amorphous silicon boron calcium oxynitride (Si0.83B0.11Ca0.06O0.466N0.946) by ML-r²SCAN+rVV10 (remark: a learned potential made the glass) -> density 2.78 g/cm^3